Estimated by a model fitted to DFT

crystal & symmetry & case & theory & remark & result \\
\hline
monoclinic hafnia & - & complex of P incorporated on the O sublattice and Re incorporated on the Hf sublattice (PO–ReHf) & surrogate HSE & shallow levels aren't counted & (0/+) donor level above the valence band 3 eV \\
4H-silicon carbide & P6$_3$mc, no. 186 & complex of B incorporated on the C sublattice and a F interstitial defect ($\mathrm{B_{C}}$–$\mathrm{F_{i}}$) & ML-estimated HSE & shallow levels aren't counted & (2-/0) transition level above the valence band 2.07 eV \\